These calculated values have been blurred a little, so none is exact.

In the approximate r2SCAN with HSE06 band edges description of the Sb/3C-SiC(001) contact (remark: this method failed its lab check), the p-SBH is 1.24 eV.
For the (-2/-3) triple acceptor level above the valence band for C on Si's site next to interstitial F in α-quartz SiO2 (P3221) (remark: some electrons of C_Si–F_i(-3) may be the host's own; C_Si–F_i(-3) may not be converged; C_Si–F_i can rearrange into a lower defect), the approximate PBE0 value is 7.4 eV.
In the case of P4/nmm NaMgAs(101) on Cmcm InPO4(112), the conduction band step from InPO₄ to NaMgAs from approximate r2SCAN+rVV10 with HSE06 band edges is 1.3 eV.
With exchange and correlation described by approximate DFT-HSE06, the migration barrier in all three dimensions for Ge hopping between interstitial positions in diamond-cubic carbon (neutral, unpaired electrons: 2) (remark: If the spin changes on the way, to 0 unpaired electrons, the barrier in r2SCAN could be as low as 7.22 eV, or lower if opposite spins part; If the spin changes on the way, to 0 unpaired electrons, the barrier in HSE06 could be as low as 7.20 eV, or lower if opposite spins part) is about 7.54 eV.
For reference, the approximate DFT-HSE06 E_bind for (As(Si)–V(Si))′ from As(Si)• + V(Si)′′ (isolated defects minus complex) for a complex of a vacancy and an As substitutional in silicon (remark: the host may rearrange around v_Si(-2)) is about 1.34 eV.
We report the approximate DFT-HSE06 peak energy of the highest guest-atom jump for N-vacancy-assisted migration of N-site O in gallium nitride (+2 charge state) (remark: The guest and the vacancy have formal charges of one sign, so they may repel, and be kept together only by the definition) as about 3.68 eV.
Turning to Ag(001) on S-ended Ti2SC(0001) (211 MAX structure), the approximate r2SCAN+rVV10 interfacial cleavage energy amounts to 2.04 J/m2.
